Estimates, from a fitted model

For each compound: ML-estimated E_g [eV]; ML-estimated Debye temperature [K]; ML-estimated static relative permittivity; ML-estimated highest optical phonon frequency [cm^-1]
Cs6Cu(SO5)2 is 2.76 180 6.6 1200
Cs3Sb1.88Bi0.12Cl9 is 2.89 150 11.7 310
Mn4V2(Ti2O7)3 is 1.92 540 27.6 810
Na5.99K0.01MnS4 is 2.74 320 8.1 310
Rb4As2FeS9 is 1.71 190 7.9 460
H16TiC4Ga2Cl2O2 is 4.19 250 5.0 3100
MgAl3SiP5 is 2.35 480 10.1 510
Li6Hf2SiO9 is 6.31 530 11.3 880
Lu0.4Tb0.6TaO4 is 4.82 400 17.6 830
CsAlS2 is 4.70 190 7.4 520
Cs2Si3ZnS8 is 4.23 220 6.9 640
Ba0.9Sr0.1Br2 (Fm-3m, No. 225) is 6.31 170 8.3 130
NaAs2 is 1.34 220 13.9 270
Be0.08Mg0.92GeN2 (Pna21) is 4.19 690 9.3 830
RbNd(TeO3)2 (Pnma, No. 62) is 3.57 250 12.3 760
Be4Fe4Ag2O11 is 1.97 510 14.4 860
Cd0.1Hg0.9Te is 0.15 140 20.3 150
CrO5PrTe is 2.48 380 17.1 760
Tb6Mg(GeSe7)2 is 1.84 240 16.4 290
Mg3Cd3Bi2Se9 is 1.51 200 22.2 260
Rb0.08K0.92Ag2SbS3 (P-1, No. 2) is 2.12 160 15.6 350
TlBi2O4Br (C2/m) is 2.14 210 28.3 540
NaAl5Ag2S9 is 3.28 290 7.9 510
P0.98Mg0.02 is 1.06 330 11.6 520